Predictions of a model fitted to DFT.

We ran ML-r²SCAN+D4 on Ta3V6N5O2 [Pmmm, No. 47] and found that its bulk modulus is 264 GPa. When HfZrTi2Ni4Cl24 [P2/c, No. 13] is calculated with ML-r²SCAN+U+rVV10, the bulk modulus is 20.5 GPa. When Na2VSi2O7 [C2/c, No. 15] is calculated with ML-r²SCAN+U, the bulk modulus is 85 GPa. When Sr3CuP2 [P3m1] is calculated with ML-r²SCAN+rVV10, the bulk modulus is 29.8 GPa. We ran ML-r²SCAN+rVV10 on Ba3Ca9GeTe4O9 [P-1] and found that its bulk modulus is 61 GPa. When GeSi38BC39As [P1, No. 1] is calculated with ML-r2SCAN, the bulk modulus is 226 GPa. We ran ML-r2SCAN on Mg6AgTl [P-6m2, No. 187] and found that its bulk modulus is 47.0 GPa. When Hf15Ti9Te12CO2 [C2/m] is calculated with ML-r2SCAN, the bulk modulus is 94 GPa. We ran ML-r2SCAN on Au2PdIn [P4/mmm, No. 123] and found that its bulk modulus is 141 GPa. When SrIn2SnO6 [R-3, No. 148] is calculated with ML-r2SCAN, the bulk modulus is 107 GPa. We ran ML-r²SCAN+U on Gd2MgZrO6 [P21/c, No. 14] and found that its bulk modulus is 161 GPa. When Ti2Pt3Ag [P4/mmm] is calculated with ML-r2SCAN, the bulk modulus is 189 GPa.